Predictions of a model fitted to DFT for possibly hypothetical materials (not calculations)

formula & theory & remark & static dielectric constant \\
\hline
melt-quenched amorphous Si–Ta–Hf–O (20.1 at.% Si, 8.9 at.% Ta, 2.9 at.% Hf and 68.2 at.% O) & ML-r²SCAN & a learned potential made the glass & 6.98 \\